{"compound": "Pb (111)–MoSSe monolayer (Se side down) interface", "method": "ML-r²SCAN+rVV10 with HSE06 band edges", "remark": "this method failed a lab check", "E_c − E_F at the interface [eV]": 0.60}
{"compound": "W (100)–PtTe2 monolayer interface", "method": "ML-r²SCAN+rVV10 with HSE06 band edges", "remark": "this method failed a lab check", "E_c − E_F at the interface [eV]": 1.22}
{"compound": "NiSi2 (111)–WS2 monolayer interface", "method": "ML-r²SCAN+rVV10 with HSE06 band edges", "remark": "this method failed a lab check", "E_c − E_F at the interface [eV]": 0.75}
{"compound": "PdBi2–BiOBr monolayer interface", "method": "ML-r²SCAN+rVV10 with HSE06 band edges", "remark": "this method failed a lab check", "E_c − E_F at the interface [eV]": -0.44}
{"compound": "VS2–GaS monolayer interface", "method": "ML-r²SCAN+rVV10 with HSE06 band edges", "remark": "this method failed a lab check", "E_c − E_F at the interface [eV]": 1.96}
{"compound": "TaN (100)–GeS monolayer interface", "method": "ML-r²SCAN+rVV10 with HSE06 band edges", "remark": "this method failed a lab check", "E_c − E_F at the interface [eV]": 0.79}
{"compound": "TaC (100)–WSi2N4 monolayer interface", "method": "ML-r²SCAN+rVV10 with HSE06 band edges", "remark": "this method failed a lab check", "E_c − E_F at the interface [eV]": 0.39}
{"compound": "Mo (111)–GaS monolayer interface", "method": "ML-r²SCAN+rVV10 with HSE06 band edges", "remark": "this method failed a lab check", "E_c − E_F at the interface [eV]": 1.00}
{"compound": "TiSe2–WSi2N4 monolayer interface", "method": "ML-r²SCAN+rVV10 with HSE06 band edges", "remark": "this method failed a lab check", "E_c − E_F at the interface [eV]": 2.32}
{"compound": "monolayer PtSe2 on VS2", "method": "ML-r²SCAN+rVV10 with HSE06 band edges", "remark": "this method failed a lab check", "E_c − E_F at the interface [eV]": 1.23}
{"compound": "Fe (110)–PdS2 monolayer interface", "method": "ML-r²SCAN+rVV10 with HSE06 band edges", "remark": "this method failed a lab check", "E_c − E_F at the interface [eV]": 0.92}
{"compound": "Mo (111)–arsenene monolayer interface", "method": "ML-r²SCAN+rVV10 with HSE06 band edges", "remark": "this method failed a lab check", "E_c − E_F at the interface [eV]": 1.10}